These calculated values have been blurred a little, so none is exact

{"formula": "wurtzite GaN", "sg": "P63mc", "case": "C on N's site next to Sc on Ga's site", "xc": "approximate HSE06", "binding energy (positive if they attract) (between neutral defects) [eV]": 0.5}
{"formula": "BN", "sg": "F-43m", "case": "C on B's site next to C on B's site", "xc": "approximate HSE06", "binding energy (positive if they attract) (C_B(+1) + C_B(+1) → C_B–C_B(+2)) [eV]": -0.07}
{"formula": "sinoite (Si2N2O)", "case": "B on Si's site next to interstitial H", "xc": "approximate HSE06", "binding energy (positive if they attract) (between neutral defects) [eV]": 4.54}
{"formula": "monoclinic ZrO2", "case": "Al on Zr's site next to interstitial F", "xc": "approximate HSE06", "remark": "Al_Zr–F_i can rearrange into a lower defect; F_i can rearrange into a lower defect", "complex binding energy with E_F at mid-gap [eV]": 0.16}
{"formula": "diamond cubic Si", "sg": "Fd-3m", "case": "1NN complex of S substituting for Si with the C-on-Si substitution", "xc": "approximate HSE06", "binding energy when E_F lies at mid-gap [eV]": 0.69}
{"formula": "crystalline InGaZnO4, with Ga and Zn ordered in rows", "case": "Al atom occupying a Ga site paired with N substituting for O", "xc": "approximate HSE06", "energy gain upon Al_Ga(0) + N_O(-1) → Al_Ga–N_O(-1) [eV]": -0.37}
{"formula": "Hf0.5Zr0.5O2 in hafnia's polar orthorhombic form, with Hf and Zr in alternate (001) planes", "case": "Al_Hf-La_Hf pair", "xc": "approximate HSE06", "remark": "the host may rearrange around Al_Hf–La_Hf(0)", "binding energy in the neutral charge state [eV]": 1.4}
{"formula": "wurtzite AlN", "sg": "P63mc", "case": "1NN complex of substitutional C on the N site with one B atom in place of a host Al atom", "xc": "approximate HSE06", "neutral-state association energy [eV]": 0.62}